These calculated values have been blurred a little, so none is exact

When H at an interstitial site and a single F vacancy side by side in alpha-CaF2 is calculated with approximate HSE06, the pair binding energy for a Fermi level at mid-gap is -0.62 eV.
We ran approximate r2SCAN on Si-site Se with an adjacent Si vacancy, q = +1 in SiC (4H, unpaired electrons: 1) and found that its migration barrier (within the (0 0 1) plane) is 6.02 eV.
We ran approximate HSE06 on Ga on Al's site next to a vacancy of O in α-Al2O3 and found that its (-1/-2) level measured from the valence band maximum is 7.63 eV.
When interstitial H next to interstitial H in rhombohedral perovskite LaAlO3 is calculated with approximate HSE06, the fixed-charge binding energy (q = +2) is 0.13 eV.